ML-HSE06 + SOC predicts that the In0.0625Ga0.9375As0.8125Sb0.1875/Hg0.125Cd0.75Mg0.125S heterojunction, (001) orientation, at the in-plane lattice constant of InP (remark: this method failed a lab check) has a VBO (In0.0625Ga0.9375As0.8125Sb0.1875 relative to Hg0.125Cd0.75Mg0.125S) of 1.57 eV. ML-HSE06 + SOC predicts that the Al0.75Ga0.25As0.25Sb0.75/In0.125Ga0.875As0.5P0.5 heterojunction, (110) orientation, at the in-plane lattice constant of InP (remark: this method failed a lab check) has a VBO (Al0.75Ga0.25As0.25Sb0.75 relative to In0.125Ga0.875As0.5P0.5) of 0.39 eV. ML-HSE06 + SOC predicts that the CdS/AlAs0.875P0.125 heterojunction, (001) orientation, at the in-plane lattice constant of In0.125Ga0.875As (remark: this method failed a lab check) has a VBO (CdS relative to AlAs0.875P0.125) of -0.96 eV. ML-HSE06 + SOC gives Al0.875Ga0.125As0.5625P0.4375/Al0.5625Ga0.4375As0.375P0.625 on Si0.5Ge0.5(001) (remark: this method failed a lab check) a VBO (Al0.875Ga0.125As0.5625P0.4375 relative to Al0.5625Ga0.4375As0.375P0.625) of -0.11 eV. ML-HSE06 + SOC gives the CdS0.25Te0.75/AlAs0.3125P0.1875Sb0.5 heterojunction, (001) orientation, at the in-plane lattice constant of InP (remark: this method failed a lab check) a VBO (CdS0.25Te0.75 relative to AlAs0.3125P0.1875Sb0.5) of 0.03 eV. ML-HSE06 + SOC predicts that the Al0.5625Ga0.4375As/GaAs0.8125P0.1875 heterojunction, (110) orientation, at the in-plane lattice constant of GaAs (remark: this method failed a lab check) has a VBO (Al0.5625Ga0.4375As relative to GaAs0.8125P0.1875) of -0.26 eV. ML-HSE06 + SOC predicts that MgS0.125Se0.0625Te0.8125/Zn0.0625Cd0.9375Te on MgS0.25Te0.75(001) (remark: this method failed a lab check) has a VBO (MgS0.125Se0.0625Te0.8125 relative to Zn0.0625Cd0.9375Te) of -0.83 eV. ML-HSE06 + SOC gives the Al0.25Ga0.75P/GaAs0.125P0.875 heterojunction, (001) orientation, at the in-plane lattice constant of GaP0.5625Sb0.4375 (remark: this method failed a lab check) a VBO (Al0.25Ga0.75P relative to GaAs0.125P0.875) of -0.19 eV. ML-HSE06 + SOC predicts that the In0.1875Ga0.8125As/Si0.0625Ge0.84375Sn0.09375 heterojunction, (001) orientation, at the in-plane lattice constant of GaAs (remark: this method failed a lab check) has a VBO (In0.1875Ga0.8125As relative to Si0.0625Ge0.84375Sn0.09375) of -0.64 eV. ML-HSE06 + SOC predicts that the Al0.6875Ga0.3125As0.5Sb0.5/Hg0.3125Zn0.125Cd0.375Mg0.1875Se heterojunction, (001) orientation, at the in-plane lattice constant of InP (remark: this method failed a lab check) has a VBO (Al0.6875Ga0.3125As0.5Sb0.5 relative to Hg0.3125Zn0.125Cd0.375Mg0.1875Se) of 0.82 eV. ML-HSE06 + SOC predicts that the Al0.9375Ga0.0625As/In0.875Al0.0625Ga0.0625As heterojunction, (001) orientation, at the in-plane lattice constant of GaAs (remark: this method failed a lab check) has a VBO (Al0.9375Ga0.0625As relative to In0.875Al0.0625Ga0.0625As) of -0.77 eV. ML-HSE06 + SOC gives the GaAs0.25Sb0.75/GaAs0.625P0.375 heterojunction, (001) orientation, at the in-plane lattice constant of GaAs (remark: this method failed a lab check) a VBO (GaAs0.25Sb0.75 relative to GaAs0.625P0.375) of 1.02 eV.